Machine-learning estimates for real and hypothetical materials (not simulated directly)

1. Sr4ON2 in Fd-3m: ML-DFT (r2SCAN) hole effective mass m_h* 3.2 mₑ
2. orthorhombic Ca-Mg-Zn-In compound Ca3Mg4Zn2In2 in Immm, neutral In vacancy (VIn), In-rich: ML-DFT (r2SCAN) formation energy 1.5 eV
3. tetragonal Sc-Pd compound Sc2Pd in I4/mmm, migration of the Sc vacancy, path: the easiest: ML-r²SCAN on a learned potential's paths activation energy for migration 0.6 eV
4. ZnPdRh2O6 in Cmmm, (111) surface: ML-DFT (r2SCAN) energy of adsorption of H2O (r²SCAN meta-GGA) -1.2 eV